Surrogate-model predictions

Crystal  Theory  Remark  Interfacial cleavage energy [J/m^2]
pentatitanium trisilicide (101̄0) with a lead(111) overlayer  ML-estimated r2SCAN+rVV10  this method has passed no lab check, and failed one on pairs that react  1.58